Learned estimates of DFT results for known or invented materials (not calculations)

[ML-DFT (r2SCAN)] H32C20BrN7O4 in No. 3 (remark: without LO-TO splitting): highest optical phonon frequency at Γ = 3524 cm⁻¹
[ML-DFT (r2SCAN)] Na6Ca6Te4O9 in P212121 (remark: without LO-TO splitting): highest optical phonon frequency at Γ = 613 cm⁻¹
[ML-HSEsol] Bi2In3O5F5 in No. 2 (remark: without LO-TO splitting): highest optical phonon frequency at Γ = 667 cm⁻¹
[ML-r2SCAN+U+rVV10] Rb2CuCaCl6 in No. 129 (remark: without LO-TO splitting): highest optical phonon frequency at Γ = 332 cm⁻¹
[ML-r2SCAN+rVV10] Cs2AgTaS4 in Fddd (remark: without LO-TO splitting): highest optical phonon frequency at Γ = 427 cm⁻¹
[ML-DFT (r2SCAN)] Si4O7Te in No. 8 (remark: without LO-TO splitting): highest optical phonon frequency at Γ = 1199 cm⁻¹
[ML-DFT (r2SCAN)] NiBeSi2P4 in No. 82 (remark: without LO-TO splitting): highest optical phonon frequency at Γ = 553 cm⁻¹
[ML-DFT (r2SCAN)] Sr3AlN3 in No. 14 (remark: without LO-TO splitting): highest optical phonon frequency at Γ = 660 cm⁻¹
[ML-DFT (r2SCAN)] SnGeSi2 in I-42d (remark: without LO-TO splitting): highest optical phonon frequency at Γ = 413 cm⁻¹
[ML-DFT (r2SCAN)] pyrochlore iridate Nd2Ir2O7 (remark: without LO-TO splitting): highest optical phonon frequency at Γ = 654 cm⁻¹
[ML-r2SCAN+rVV10] Ag3Ga3GeSe8 in P-4 (remark: without LO-TO splitting): highest optical phonon frequency at Γ = 282 cm⁻¹
[ML-DFT (r2SCAN)] K2Na14Sr2Ge7O22 in No. 88 (remark: without LO-TO splitting): highest optical phonon frequency at Γ = 807 cm⁻¹